formula	space group	theory	static ε<sub>r</sub>
O<sub>6</sub>SeSrTa	No. 7	ML-r2SCAN meta-GGA	21
Ca2SnO2Se2	P21/m	ML-r²SCAN and r²SCAN+rVV10	15
Ca<sub>2</sub>O<sub>10</sub>Te<sub>3</sub>	No. 12	ML-r²SCAN+U and HSE06	20
LiS<sub>2</sub>	No. 14	ML-r²SCANh	7
CuO<sub>6</sub>SnTi<sub>2</sub>	No. 38	ML-r2SCAN meta-GGA	25
Cs<sub>3</sub>S<sub>4</sub>Ta	No. 62	ML-r²SCAN and r²SCAN+rVV10	7
ordered Ga<sub>0.5</sub>Al<sub>0.5</sub>TaO<sub>4</sub>	No. 11	ML-r²SCAN+U and HSE06	19
F<sub>6</sub>K<sub>2</sub>Ti	No. 15	ML-r2SCAN meta-GGA	8
AgF<sub>6</sub>K<sub>2</sub>Tl	No. 14	ML-HSE06 hybrid DFT	8
BaCCuF<sub>2</sub>S<sub>3</sub>	No. 57	ML-r²SCAN and HSE06	9
MoO<sub>4</sub>Sr	No. 15	ML-PBEsol+U	10
Se<sub>2</sub>TeZn<sub>3</sub>	No. 9	ML-HSEsol	9
AlCdInLi<sub>2</sub>PdS<sub>6</sub>	No. 82	ML-r²SCAN+rVV10	9
SrB2Te2Se2	Cccm	ML-r²SCAN and r²SCAN+rVV10	10
ordered Cu<sub>3</sub>Cd<sub>0.5</sub>Zn<sub>0.5</sub>O<sub>4</sub>	No. 123	ML-r2SCAN meta-GGA	14
C<sub>15</sub>H<sub>12</sub>N<sub>2</sub>O<sub>2</sub>S	No. 4	ML-HSE06 hybrid DFT	3.9
SrPb3Mn2O8	P4mm	ML-r²SCAN+U and HSE06	27
ordered CaSe<sub>0.75</sub>S<sub>0.25</sub>	No. 6	ML-r²SCAN and r²SCAN+rVV10	11
Dy<sub>2</sub>GeO<sub>6</sub>Pd	No. 2	ML-HSE06 hybrid DFT	14
Ca<sub>3</sub>N<sub>6</sub>Si<sub>2</sub>Sr<sub>2</sub>	No. 15	ML-r2SCAN meta-GGA	18
CdP2	P43212	ML-r2SCAN meta-GGA	11
MgO<sub>7</sub>W<sub>2</sub>	No. 11	ML-r²SCANh	15
FKO<sub>6</sub>Te<sub>3</sub>	No. 148	ML-r²SCAN and r²SCAN+rVV10	19
BiF<sub>4</sub>Na	No. 14	ML-r²SCAN and HSE06	15